Compound, Space group, Functional, Result
AmBaNpO6, P-31c, ML-r2SCAN+U, hole effective mass 5.6 m_e
Ta2Cu3HgBiO8, Cc, ML-r²SCAN, optical dielectric constant 6.92